Surrogate-model predictions

surrogate r²SCAN+rVV10 gives the pyrite-type PdSb2 (111)/apatite Ca5P3O12F (0001) interface (remark: this method failed a lab check: work of separation) a work of separation of 0.73 J/m².
surrogate r²SCAN+rVV10 predicts that R-3 Pd20Te7(01-12) on I4/mmm Sr2ZnN2(001) (remark: this method failed a lab check: work of separation) has a work of separation of 1.26 J/m².
surrogate r²SCAN+rVV10 gives the cubic TbHg (100)/cubic ZnSe (100) interface (remark: this method failed a lab check: work of separation) a work of separation of 2.46 J/m².
surrogate r²SCAN+rVV10 gives Fm-3m Pb(100) on P42/mnm RuO2(100) a work of separation of 1.13 J/m².
surrogate r²SCAN+rVV10 predicts that the fcc Ag (110)/cubic V3Si (110) interface has a work of separation of 3 J/m².
surrogate r²SCAN+rVV10 predicts that the ε-GaSe (0001)/cubic RbHgF3 (100) interface has a work of separation of 0.38 J/m².
surrogate r²SCAN+rVV10 gives the hexagonal V2AlC (10-10)/bcc Na (110) interface a work of separation of 0.91 J/m².
surrogate r²SCAN+rVV10 predicts that the double perovskite Ca3WO6 (10-1)/tetragonal InGaAs2 (100) [zincblende (110)] interface has a work of separation of 1.24 J/m².
surrogate r²SCAN+rVV10 gives Fm-3m Ir(111) on Pm-3m SrZrO3(110) (remark: this method failed a lab check: work of separation) a work of separation of 1.63 J/m².
surrogate r²SCAN+rVV10 predicts that the 4H-CdBr2 (0001) [4H polytype]/trigonal CaMg2N2 (0001) interface has a work of separation of 0.28 J/m².
surrogate r²SCAN+rVV10 predicts that the cubic Mo3Ge (100)/hexagonal C (0001) interface has a work of separation of 1.04 J/m².
surrogate r²SCAN+rVV10 predicts that the rhombohedral Ni3C (01-12)/cubic LaB6 (111) interface has a work of separation of 3.07 J/m².
surrogate r²SCAN+rVV10 gives P6/mmm TaB2(0001) on C2/m TaAs2(20-1) a work of separation of 3.8 J/m².
surrogate r²SCAN+rVV10 gives ZnF2 (100) (rutile type) with a Na (110) overlayer (remark: this method has passed no lab check, and failed one on pairs that react) a work of separation of 1.13 J/m².
surrogate r²SCAN+rVV10 predicts that the NaTl-type LiGa (100)/cubic TiIr3 (100) interface has a work of separation of 3.84 J/m².
surrogate r²SCAN+rVV10 gives the cubic AlAs (110)/defect chalcopyrite ZnIn2Se4 (100) interface a work of separation of 0.62 J/m².